According to ML-HSE06 + spin-orbit coupling, the junction between indium arsenide and In0.375Al0.625As0.5Sb0.5 grown on GaAs0.0625Sb0.9375(001) (remark: this method failed a lab check) has a band offset CBM(second layer) − CBM(first layer) of 1.05 eV.
According to ML-HSE06 + spin-orbit coupling, Ge/Si0.96875Sn0.03125 on Si(110) (remark: this method failed a lab check) has a band offset CBM(second layer) − CBM(first layer) of -0.16 eV.